Estimates for ideal, clean interfaces

Task: estimate the surrogate r2SCAN+rVV10 result for a LuS(100)/Ti₃SiC₂(0001) junction.
Answer: W_sep 2.72 J/m^2

Task: estimate the surrogate r2SCAN+rVV10 result for a NbSe₃(001)/ZrSiSe(001) junction.
Answer: W_sep 0.31 J/m^2

Task: estimate the surrogate r2SCAN+rVV10 result for a MnBi(101̄0)/YMg(110) junction.
Answer: W_sep 1.69 J/m^2

Q: What does surrogate r2SCAN+rVV10 give for a GaSe(0001) [P6₃/mmc]/Sr₂SnS₄(010) junction?
A: The W_sep is 0.25 J/m^2.